HfAg2In [P4/mmm, no. 123] / ML-r2SCAN meta-GGA / density: 10.8 g/cm3
LiTi7Al21Cd [I4/mmm] / ML-r2SCAN meta-GGA / density: 3.59 g/cm3